| Formula | Symmetry | System | Theory | Remark | Result |
|---|---|---|---|---|---|
| AgScTa2O7 | Imma | (010) surface | ML-PBEsol | - | ionization potential 5.77 eV |
| K0.5Na0.5TaO3/CaSnO3 on K0.5Ag0.5TaO3(001) | - | - | an ML model of a dielectric-dependent hybrid with spin–orbit coupling | this method failed a lab check | conduction band offset (second layer relative to the first layer) 0.43 eV |